- MgAs₄ (100) on Ca₂Si (011): ML-r²SCAN+rVV10 with HSE06 band edges VBO (MgAs₄ − Ca₂Si) -0.76 eV
- P-3m1 SrMg2Sb2(0001) on P63/mmc MnTe(0001): ML-r²SCAN+rVV10 with HSE06 band edges VBO (SrMg₂Sb₂ − MnTe) 0.82 eV